Estimated by a model fitted to DFT

Task: estimate the ML-r2SCAN+rVV10 result for the FeB-structured HfSi(111)/Au(111) interface (remark: this method has passed no lab check, and failed one on pairs that react).
Answer: W_sep 2.8 J m⁻²

Task: estimate the ML-r2SCAN+rVV10 result for an orthorhombic Cu3Al(100)/cubic Al(110) junction.
Answer: W_sep 2.4 J m⁻²

Task: estimate the ML-r2SCAN+rVV10 result for a hexagonal TaS2(0001)/cubic YB6(110) junction.
Answer: W_sep 1.7 J m⁻²

Q: What does ML-r2SCAN+rVV10 give for a hexagonal Mg(0001)/cubic HfW2(100) junction?
A: The W_sep is 3 J m⁻².

Q: What does ML-r2SCAN+rVV10 give for P63/mmc Zn(0001) on Ibam Ba2ZnAs2(010) (remark: this method failed a lab check: work of separation)?
A: The W_sep is 0.9 J m⁻².

Task: estimate the ML-r2SCAN+rVV10 result for Im-3m Ta(100) on P4/nmm ZrS(001).
Answer: W_sep 2.5 J m⁻²

Task: estimate the ML-r2SCAN+rVV10 result for a hexagonal Zr(0001)/orthorhombic CaSnO3(100) junction (remark: this method failed a lab check: work of separation).
Answer: W_sep 4.2 J m⁻²

Task: estimate the ML-r2SCAN+rVV10 result for R-3m CdCN2(01-12) on Cmc21 Gd3GaO6(110).
Answer: W_sep 1.2 J m⁻²

Q: What does ML-r2SCAN+rVV10 give for P4/nmm InBi(001) on P-43m Cu3TaS4(100) (remark: this method failed a lab check: work of separation)?
A: The W_sep is 0.6 J m⁻².

Task: estimate the ML-r2SCAN+rVV10 result for a hexagonal ZrNi3(10-10)/orthorhombic BaCO3(100) junction (remark: this method failed a lab check: work of separation).
Answer: W_sep 1 J m⁻²

Task: estimate the ML-r2SCAN+rVV10 result for a tetragonal LiOH(001)/orthorhombic Sb2S3(101) junction.
Answer: W_sep 0.2 J m⁻²

Task: estimate the ML-r2SCAN+rVV10 result for a hexagonal LaZn5(0001)/hexagonal SrIn2P2(0001) junction (remark: this method failed a lab check: work of separation).
Answer: W_sep 2 J m⁻²

Q: What does ML-r2SCAN+rVV10 give for Pm-3m PrCd(110) on Cmce Ga(001)?
A: The W_sep is 2 J m⁻².

Task: estimate the ML-r2SCAN+rVV10 result for a hexagonal ScB2(0001)/cubic Si(100) junction (remark: this method failed a lab check: work of separation).
Answer: W_sep 3.4 J m⁻²

Q: What does ML-r2SCAN+rVV10 give for a tetragonal Ta5Si3(101)/rhombohedral Fe2O3(01-12) junction (remark: this method failed a lab check: work of separation)?
A: The W_sep is 2.7 J m⁻².

Task: estimate the ML-r2SCAN+rVV10 result for Pnma Ru2Si(010) on Ia-3 Y2O3(110) (remark: this method failed a lab check: work of separation).
Answer: W_sep 1.5 J m⁻²

Q: What does ML-r2SCAN+rVV10 give for a cubic Na(111)/cubic MgCu2(111) junction?
A: The W_sep is 1.4 J m⁻².

Task: estimate the ML-r2SCAN+rVV10 result for a tetragonal WSi2(001)/rhombohedral RbTbSe2(11-20) junction (remark: this method failed a lab check: work of separation).
Answer: W_sep 1.1 J m⁻²

Q: What does ML-r2SCAN+rVV10 give for a cubic RuAl(110)/TaN(11-20) [P-6m2] junction?
A: The W_sep is 4 J m⁻².

Q: What does ML-r2SCAN+rVV10 give for Pm-3m CoAl(110) on Im-3m K(110)?
A: The W_sep is 1.1 J m⁻².

Task: estimate the ML-r2SCAN+rVV10 result for a tetragonal FePd(101)/cubic Ca(100) junction.
Answer: W_sep 2.4 J m⁻²

Task: estimate the ML-r2SCAN+rVV10 result for the B-terminated aluminium diboride-structured TiB2(0001)/Rh(001) interface (remark: this method has passed no lab check, and failed one on pairs that react).
Answer: W_sep 5.8 J m⁻²

Task: estimate the ML-r2SCAN+rVV10 result for a monoclinic InNbO4(010)/cubic NaCl(100) junction.
Answer: W_sep 0.4 J m⁻²

Q: What does ML-r2SCAN+rVV10 give for the X1 oxyorthosilicate-structured La2SiO5(−101)/Na(110) interface (remark: this method failed a lab check: a work of adhesion's change between two substrates)?
A: The W_sep is 0.5 J m⁻².